Machine-learning estimates, not calculations

ML-predicted r2SCAN+rVV10 run on film of YGa2(11-20) on LaOF(100) (remark: this method failed a lab check: work of separation) finished: work per unit area to separate the interface into two free surfaces = 1.02 J/m^2
ML-predicted r2SCAN+rVV10 run on film of Cs2TeBr6(100) on Ba2ZrS4(001) finished: work per unit area to separate the interface into two free surfaces = 0.16 J/m^2
ML-predicted r2SCAN+rVV10 run on film of ε-GaSe(0001) on MgGeO3(11-1) finished: work per unit area to separate the interface into two free surfaces = 0.37 J/m^2
ML-predicted r2SCAN+rVV10 run on film of HfC(100) on trigonal GeO2(10-11) (remark: this method failed a lab check: work of separation) finished: work per unit area to separate the interface into two free surfaces = 1.67 J/m^2